# A fitted model's guesses for materials that may not exist (not first-principles results)

| Crystal | Space group | System | Functional | Remark | Result |
|---|---|---|---|---|---|
| ErMg (110)/LaCu₂ (0001) junction | - | - | ML-r²SCAN+rVV10 | this method failed a lab check | interface separation energy 2.7 J/m^2 |
| Ce₂NCl₃ | Ibam | - | ML-HSE06 | - | high-frequency relative permittivity 4.0 |
| Os (0001)/single-layer ZrS₃ | - | - | ML-r²SCAN+rVV10 | - | unrelaxed separation energy per unit area 2.8 J/m^2 |
| Cu₅YO₄ | C2/c | - | ML-HSE06 | - | predicted band-gap energy 2.3 eV |
| Zn₃O₉S₂ | P2₁/m | H interstitial (Hᵢ) | ML-r²SCAN with HSE06 band edges | further charges may be stable | (0/+1) level relative to the valence band maximum 4.2 eV |
| Ag₅Cu₁₃Ga₂Y₃ | Pm | - | ML-r2SCAN | - | ΔHf -0.1 eV atom⁻¹ |
| Fe₂S₃ bilayer | - | - | ML-r²SCAN+rVV10 | this method failed a lab check | separation work 0.36 J/m^2 |
| TaON (100)/Si (110) stack | - | - | ML-r²SCAN+rVV10 with HSE06 band edges | - | valence-band edge of TaON above that of Si -2.3 eV |
| Ca₂K₂Si₂O₇ | C2/m | (201) slab | ML-r2SCAN | - | IP 4.5 eV |
| Ti2ON | P4/mmm | neutral Ti vacancy, Ti-rich | ML-r2SCAN | - | E_f 0.8 eV |
| ZnSr₂Ge₂OTe₆ | P4̄2₁m | (110) slab | ML-r2SCAN | - | surface energy per unit area 0.3 J/m^2 |
| Mn2Co5Au | Pbam | - | ML-r2SCAN | - | plasma frequency 5.1 eV |